Estimates from a network trained on simulations

[ML-DFT-LDA] orthorhombic Cs3Li3Zr10Si8B6N42 (Pmmm, no. 47): shear modulus = 45.9 GPa
[ML-r2SCAN meta-GGA] orthorhombic Ca3La6InS12I2 (Amm2, no. 38): shear modulus = 26.1 GPa
[ML-DFT (PBEsol)] TiTcNiB2 (Imm2): shear modulus = 165 GPa
[ML-r2SCAN meta-GGA] Ba3Ta4O12 (Im-3m): shear modulus = 122 GPa
[ML-r2SCAN meta-GGA] Cu5Sn7Ge15 (P-1): shear modulus = 38.0 GPa
[ML-r2SCAN meta-GGA] tetragonal ScMnNiSi2 (I-4m2, no. 119): shear modulus = 74 GPa
[ML-r2SCAN meta-GGA] tetragonal Sc6Al7Ga7Ag2Pd2 (I4/m, no. 87): shear modulus = 58 GPa
[ML-r²SCAN+U] tetragonal WRhGaO6 (P4_2nm, no. 102): shear modulus = 101 GPa
[ML-r2SCAN meta-GGA] tetragonal ZrTa3Ru3RhAu8 (P4/mmm, no. 123): shear modulus = 61 GPa
[ML-r²SCAN+rVV10] orthorhombic La2ZrZnGe2Au2 (Immm, no. 71): shear modulus = 42.3 GPa
[ML-r²SCAN+D4] monoclinic Rb2Al4SnTe8 (C2, no. 5): shear modulus = 10.0 GPa
[ML-r2SCAN meta-GGA] triclinic CaMg3Zn2Ni6F24 (P-1, no. 2): shear modulus = 41.4 GPa
[ML-r²SCAN+rVV10] NiPt2Te6 (P-31m): shear modulus = 30.8 GPa
[ML-r²SCAN+rVV10] CuLa31Bi16As16 (C2): shear modulus = 32.6 GPa
[ML-r2SCAN meta-GGA] trigonal VCrGa (P3m1, no. 156): shear modulus = 82 GPa
[ML-r²SCAN+rVV10] Ba3Ag2Pt3 (Cmcm): shear modulus = 21.3 GPa
[ML-r²SCAN+U] orthorhombic Ba2CaSrIn4O10 (Pmmm, no. 47): shear modulus = 59 GPa
[ML-r2SCAN meta-GGA] cubic BaPt3In3 (Ia-3d, no. 230): shear modulus = 31.3 GPa
[ML-r2SCAN meta-GGA] orthorhombic Ti6TaPd9 (Fmmm, no. 69): shear modulus = 51 GPa
[ML-r2SCAN meta-GGA] tetragonal La2Ag3GaAu4 (P-4m2, no. 115): shear modulus = 14.5 GPa
[ML-r²SCAN+rVV10] monoclinic C14H8N2S2 (P2_1/c, no. 14): shear modulus = 5.5 GPa
[ML-r2SCAN meta-GGA] orthorhombic CrZrN2 (Pbam, no. 55): shear modulus = 153 GPa
[ML-r2SCAN meta-GGA] tetragonal Sr2Li6TaInN6 (I4_1/acd, no. 142): shear modulus = 57 GPa
[ML-r²SCAN+rVV10] orthorhombic K2TlF5 (Pnma, no. 62): shear modulus = 18.4 GPa